ML-r2SCAN with HSE06's shift predicts that amorphous Ge–Si–As–Te (17 at.% Ge, 35 at.% Si, 14 at.% As and 34 at.% Te) (remark: a learned potential made the glass; this method failed a lab check) has a predicted Tauc gap of 0.78 eV.

ML-r2SCAN+rVV10 gives cubic VH$_2$(111) on top of fcc Cu(100), coincidence cell 3 (remark: this method failed a lab check) a work of separation of 2.48 J/m^2.

ML-DFT (r2SCAN) gives Ba3La6Co9H31 (space group P422) a formation energy of -0.46 eV per atom.

ML-HSE06 + SOC gives the interface of MgSeTe (18.75% Te) with AlAsSb (93.75% Sb) grown on AlAs$_{0.3125}$Sb$_{0.6875}$(001) (remark: this method failed a lab check) a valence band offset E$_v$(first layer) − E$_v$(second layer) of -1.83 eV.

an ML model of a dielectric-dependent hybrid + SOC predicts that the interface of PbZrO$_3$ with Ba$_{0.5}$Sr$_{0.5}$TiO$_3$ grown on SrTiO$_3$(001) (remark: this method failed a lab check) has a conduction band offset E$_c$(second layer) − E$_c$(first layer) of -0.54 eV.

ML-r2SCAN+rVV10 predicts that FrAgClF (space group P6$_3$mc) has a m$_e$* of 0.43 m₀.

ML-DFT (r2SCAN) gives Al in dilute solid solution in Au (space group Fm$\bar{3}$m) a heat of solution with respect to the pure elemental solute of -0.82 eV.

an ML model of a learned potential gives amorphous Ge–Sb–Se–S (13 at.% Ge, 26 at.% Sb, 36 at.% Se and 25 at.% S) a volumetric mass density of 4.29 g cm⁻³.

ML-DFT (r2SCAN) gives AlGa7N8 (space group Cm) a directionally averaged lattice thermal conductivity κ$_l$ at 300 K for a monoisotopic composition (Peierls–Boltzmann equation, r2SCAN) of 144 W m⁻¹ K⁻¹.

ML-r2SCAN with HSE06 band edges gives YPt$_2$ on an In$_2$AsP(001) substrate (remark: this method failed a lab check) an n-type Schottky barrier of -0.24 eV.

ML-DFT (r2SCAN) predicts that Mg$_7$Ga$_3$ (space group P3) has a shear modulus of elasticity of 20.3 GPa.

ML-TASK gives CsK4RbZn4F14 (space group I4/mmm) a predicted band gap of 6.61 eV.

ML-DFT (r2SCAN) predicts that Cu$_2$GaCoSe$_2$S$_2$ (space group C2) (T/K = 300) has a lattice thermal conductivity without isotope scattering of 8.7 W m⁻¹ K⁻¹.

ML-DFT (r2SCAN) gives YMgC (space group P4/nmm) a compression modulus of 74 GPa.

ML-hybrid DFT (HSE06) gives O vacancy in LuSiBO5 (space group P21/c) (remark: further charges may be stable) a (+/0) donor level above the valence band of 3.64 eV.

ML-DFT (r2SCAN) gives Sr$_2$GaCuSi$_2$ (space group Fmmm) a compression modulus of 60 GPa.